1. monoclinic Ba2YHf2In2Pd6Pt (No. 6), (1 1 -2)-oriented surface: ML-DFT (r2SCAN) hydrogen adsorption energy calculated with the r²SCAN functional -0.62 eV
2. monoclinic LiBa3Sn3 (No. 12), (1 0 0)-oriented surface: ML-RPBE CO adsorption energy (RPBE) -0.58 eV
3. monoclinic Ba4Cd8Sn2Te15S (No. 11), (1 0 -1)-oriented surface: an ML model of the study of adsorption in HSE06+D4 (starting from r2SCAN's structures) HSE06+D4 adsorption energy of sulfur 0.10 eV
4. PtLaZn2 (Pmmn), (100) surface: ML-RPBE energy of hydrogen adsorption with the revised Perdew–Burke–Ernzerhof (RPBE) functional -0.33 eV
5. hexagonal NdMgAl3PdPt2 (No. 189), (10-10)-oriented surface: an ML model of the study of adsorption in HSE06+D4 (starting from r2SCAN+rVV10's structures) HSE06+D4 adsorption energy of sulfur -2.58 eV
6. monoclinic Hf3N2 (No. 12), (0 0 1)-oriented surface: ML-DFT (r2SCAN) sulfur adsorption energy calculated with the r²SCAN functional -3.88 eV
7. orthorhombic Dy12Zr4AlIr2Se18 (No. 46), (1 1 0)-oriented surface: an ML model of the study of adsorption in HSE06 (starting from r2SCAN+rVV10's structures) HSE06 adsorption energy of CO -1.74 eV
8. tetragonal Co2SnGa (No. 123), (0 0 1)-oriented surface: ML-RPBE CO adsorption energy (RPBE) -0.88 eV
9. YAgO2 (P63/mmc), (10-10) surface: ML-RPBE energy of hydrogen adsorption with the revised Perdew–Burke–Ernzerhof (RPBE) functional 0.37 eV
10. Sc2CuB6 (R-3m), (01-15) surface: ML-RPBE NH adsorption energy (RPBE) -1.10 eV
11. hexagonal RhZnSn (No. 189), (11-21)-oriented surface: ML-RPBE energy of hydrogen adsorption with the revised Perdew–Burke–Ernzerhof (RPBE) functional -0.18 eV
12. BaRa3Na4Y4Se12 (Cmcm), (130) surface: ML-BEEF-vdW, on RPBE's structures C adsorption energy (BEEF-vdW) 4.61 eV